Formula	Symmetry	Case	Functional	Remark	Result
InAlAs2 channel with an a-GaScO3 dielectric	-	-	ML-r²SCAN with hybrid band edges	a learned potential made the glass; this method failed a lab check	conduction band offset (GaScO3 relative to InAlAs2) 0.9 eV
Ga2O3	Pbcn	Ga migration by the vacancy mechanism, charge: 3, path: the easiest	ML-HSE06 on a learned potential's paths	-	migration energy barrier 1.3 eV
orthorhombic iron cobalt rhodium nitride (Fe3Co9Rh4N16)	No. 71	-	ML-DFT-r2SCAN	-	ΔH_f 0.0 eV/atom
trigonal NpSr intermetallic	No. 156	-	ML-DFT-r2SCAN	-	ΔH_f 0.2 eV/atom
tetragonal manganese rhodium sulfide (Mn2RhS4)	No. 91	-	ML-DFT-HSE06	-	predicted bandgap energy 0.5 eV
rhombohedral ZrAsO3	No. 161	T = 300 K	ML-r²SCAN+U	-	lattice thermal conductivity without isotope scattering 4 W/(m K)
GaSb0.5As0.5/Mg0.1875Cd0.8125S interface grown on AlAs(001)	-	-	ML-HSE06 + SOC	this method failed a lab check	conduction band offset (Cd0.8125Mg0.1875S relative to GaAs0.5Sb0.5) -0.5 eV
tetragonal calcium lanthanum cobalt nitride (Ca3LaCo4N4)	No. 111	-	ML-DFT-r2SCAN	-	K_0 110 GPa
C4H14F6N8S2Si	P-1	-	ML-r²SCAN+rVV10	-	m_e* 6 m_e
1L WSe2 supported on RuAl (110)	-	-	ML-r²SCAN+rVV10	-	unrelaxed work of separation W_sep 1.2 J/m^2
ErSb/diamond (110) metal-semiconductor junction	-	-	ML-r²SCAN with HSE06 band edges	this method failed a lab check; 4f levels left out	electron injection barrier 4.2 eV
two-layer IOSe	-	-	ML-r²SCAN+rVV10	this method failed a lab check	energy per unit area required to separate the layers 0.28 J/m^2